Estimated by a model fitted to DFT

- SnO2 (space group P42/mnm), Ge migration by the interstitial mechanism, rutile, charge +4: estimated DFT (r2SCAN) migration barrier 0.44 eV
- SiC (space group P63mc), I migration by the vacancy mechanism, 4H, on Si's site, paired with a vacancy of Si, charge -1: estimated DFT (r2SCAN) migration barrier 4.79 eV
- Al2O3 (space group C2/m), As migration by the interstitial mechanism, θ-phase, charge 0: ML-DFT (r2SCAN) migration barrier 0.21 eV
- zinc-blende ZnTe, He(i) migration, q = 0: ML-predicted hybrid DFT (HSE06) migration barrier 0.57 eV